Predictions of a model fitted to DFT for materials that may not exist (not calculations).

With ML-r2SCAN, we obtain for an amorphous SiO<sub>2</sub>/HfO<sub>2</sub> stack with an oxide layer whose cations are 50% beryllium and 50% sodium at a combined areal density of 10.9×10¹⁴ cm⁻² (remark: a learned potential made the glass; this method failed a lab check; the HfO2 is largely crystalline) a ΔV<sub>T</sub> of -0.869 V. With ML-r2SCAN, we obtain for Mg and Au on each other's sites in MgAu2In (Pm) (charge: 0) a ΔE for site exchange of a nearby atom pair of 0.63 eV. Calculations on a film of P6<sub>3</sub>/mmc tungsten disulfide (0001) on Fm-3m calcium telluride (100) with ML-r²SCAN+rVV10 with HSE06 band edges yield a valence band offset ΔE<sub>v</sub> (positive if lower in CaTe) of -0.71 eV. Calculations on the (112) surface of K3CoS3 (Cmce) with ML-r²SCAN+rVV10 yield an ionization potential of 3.44 eV. Calculations on the point defect Va<sub>Na</sub> in Na<sub>7</sub>ZrNb<sub>3</sub>O<sub>13</sub> (Cmcm, #63) (in the growth that favours it most) with ML-r²SCAN with HSE06 band edges (remark: further charges may be stable) yield a defect formation energy with E<sub>F</sub> halfway between the VBM and CBM of 0.50 eV. Calculations on SrLa<sub>17</sub>GaBi<sub>6</sub>O<sub>39</sub> (P1, #1) with ML-r2SCAN (remark: without LO-TO splitting) yield a highest phonon wavenumber at q = 0 (without LO–TO splitting) of 617 1/cm. Calculations on Sc<sub>8</sub>RhIr<sub>2</sub> (C2/m, #12) with ML-r2SCAN yield an E<sub>form</sub> of -0.66 eV per atom. With ML-r²SCAN+D3, we obtain for amorphous Sb25As18S57 (remark: a learned potential made the glass) a ΔE<sub>f</sub> of -0.14 eV per atom. With ML-HSE06 + SOC, we obtain for In0.4375Ga0.5625As0.4375Sb0.5625/InP on InP(110) (remark: this method failed a lab check) a valence band offset ΔE<sub>v</sub> (positive if lower in InP) of 1.09 eV. Calculations on Ga<sub>5</sub>Ge<sub>3</sub> (P-43m, #215) with ML-r2SCAN yield a bulk modulus B of 61 GPa. Calculations on non-crystalline Te<sub>28.2</sub>Sc<sub>3.8</sub>Bi<sub>2.4</sub>O<sub>65.6</sub> with ML-r2SCAN (remark: a learned potential made the glass) yield a static relative permittivity ε<sub>r</sub> of 21.4. With ML-HSE06, we obtain for ScTaO4 (C2/c) an electronic part of the relative permittivity (ε<sub>el</sub>) of 4.48. Calculations on the interface of germanium with Ga<sub>0.75</sub>In<sub>0.25</sub>As, coherently strained to (110)-oriented Al<sub>0.375</sub>Ga<sub>0.625</sub>P with ML-HSE06 + SOC (remark: this method failed a lab check) yield a valence band offset ΔE<sub>v</sub> (positive if lower in In<sub>0.25</sub>Ga<sub>0.75</sub>As) of 0.48 eV. With ML-HSE06 + SOC, we obtain for InAs/In0.9375Ga0.0625As0.8125Sb0.1875 on InAs(001) (remark: this method failed a lab check) a conduction band offset ΔE<sub>c</sub> (positive if lower in InAs) of 0.03 eV. With ML-r2SCAN, we obtain for LaAc(AsO4)2 (I-4m2) a predicted band gap E<sub>g</sub> of 4.70 eV. Calculations on an amorphous SiO<sub>2</sub>/HfO<sub>2</sub> stack with an oxide layer whose cations are 75% germanium and 25% plutonium with ML-r2SCAN (remark: a learned potential made the glass; this method failed a lab check; the HfO2 is largely crystalline) yield a ΔV<sub>T</sub> of -0.176 V. Calculations on SrTaO<sub>3</sub> (Pm-3m, #221) with ML-HSE06 yield a predicted band gap E<sub>g</sub> of 0.00 eV. With ML-r²SCAN with HSE06 band edges, we obtain for the point defect Sc<sub>Cu</sub> in CuScO<sub>2</sub> (copper scandium oxide) (R-3m, #166) (remark: further charges may be stable) an ε(0/-1) − E<sub>v</sub> of 2.93 eV. Calculations on non-crystalline InGeTe (atomic ratio In:Ge:Te = 13:6:81) with ML-r²SCAN+rVV10 (remark: a learned potential made the glass) yield a Young's modulus E of 21.3 GPa. Calculations on AlP/In0.375Al0.3125Ga0.3125As on GaAs0.5625P0.4375(001) with ML-HSE06 + SOC (remark: this method failed a lab check) yield a valence band offset ΔE<sub>v</sub> (positive if lower in In<sub>0.375</sub>Al<sub>0.3125</sub>Ga<sub>0.3125</sub>As) of -1.08 eV. With ML-HSE06, we obtain for CsLiY<sub>2</sub>Te<sub>4</sub> (Cmcm, #63) a predicted band gap E<sub>g</sub> of 1.68 eV. With ML-PBEsol + SOC, we obtain for Pd<sub>5</sub>SnAs (P4/mmm, #123) a bulk resistivity at room temperature of 21.9 μΩ-cm. With ML-r²SCAN+rVV10, we obtain for Nb<sub>8</sub>N<sub>7</sub> (C2/m, #12) a predicted band gap E<sub>g</sub> of 0.00 eV. With ML-G0W0 with spin-orbit coupling, we obtain for Cu<sub>3</sub>B<sub>3</sub>Te<sub>2</sub>SeS<sub>3</sub> (P2<sub>1</sub>/c, #14) a predicted band gap E<sub>g</sub> of 1.72 eV. With ML-r²SCAN+U, we obtain for Fe<sub>9</sub>W<sub>3</sub>O<sub>17</sub>F<sub>10</sub> (R3, #146) an electron effective mass of 6.4 m_e. With ML-r2SCAN, we obtain for Ti36N43 (R3) an intraband plasma frequency of 1.95 eV. With ML-r2SCAN, we obtain for La<sub>5</sub>Au<sub>4</sub>(100) surface (I4/mmm, #139) an electron work function of 2.96 eV. With ML-r²SCAN+U, we obtain for Ba3FeRhO6 (R-3c) an electron effective mass of 17.8 m_e. With ML-r²SCAN+D3, we obtain for amorphous Si39Se46S15 (remark: a learned potential made the glass) a predicted energy gap excluding band tails of 2.37 eV. Calculations on La<sub>6</sub>TiBi<sub>3</sub>Te<sub>2</sub>S<sub>5</sub> (Fddd, #70) with ML-r²SCAN+rVV10 yield an E<sub>form</sub> of -1.83 eV per atom. Calculations on YBiO<sub>3</sub> (Pnma, #62) with ML-r²SCAN+U yield an effective hole mass of 1.68 m_e. With ML-r²SCAN+rVV10 with HSE06 band edges, we obtain for the titanium carbide (100)/ML platinum disulfide junction (remark: this method failed a lab check) a Schottky barrier to the conduction band of 0.72 eV.